Al3Fe21As8O48 in P21/c, Ba on Fe's site by ML-r2SCAN with HSE06 band edges (remark: further charges may be stable) => transition level above valence band (0/-1) 0.95 eV
InMoO2 in C2/c, monoclinic by ML-r2SCAN+U+rVV10 => shear modulus 34.1 GPa
non-crystalline 33.3Sc2O3-45ZrO2-21.7Y2O3 (mol%) by ML-r2SCAN+rVV10 (remark: a learned potential made the glass) => formation energy -3.77 eV/atom
MgEr on a CdTe(001) substrate by ML-DFT (r2SCAN) => interface energy -0.98 J/m²
K2Rb2Nb2O7 in R-3m, rhombohedral by ML-DFT (r2SCAN) => electronic permittivity by r2SCAN 2.74
Sc2Cr6Fe3NiGe in Imm2, orthorhombic by ML-DFT (r2SCAN) => predicted band gap 0.00 eV
a-Zr0.7Nd0.3O1.85/GaN interface by ML-r2SCAN with hybrid band edges (remark: a learned potential made the glass; this method failed a lab check; 4f levels left out) => electron barrier 1.46 eV
Ba2PdZrO6 in Fm-3m, cubic by ML-DFT (r2SCAN) => hole mass 3.14 m_e
LaNiRuB2 in P4mm, tetragonal by ML-DFT (r2SCAN) => bulk modulus 136 GPa
BaIn2Ge2 in P4/nmm, (103) surface by ML-r2SCAN+rVV10 => surface energy 0.64 J/m²
HgZnAsS4 in I-4, tetragonal by ML-DFT (r2SCAN) => bulk modulus 30.5 GPa
ZrNbGa6 (102) surface in P4/mmm, tetragonal by ML-DFT (r2SCAN) => work function 4.18 eV